Learned estimates of DFT results for real and hypothetical materials (not calculations):

Formula, Space group, Method, Elastic modulus c12 [GPa]
orthorhombic CaMoPO6, Cmme, ML-r2SCAN+U, 82
La4Ni3Mg, Pmm2, ML-r2SCAN, 39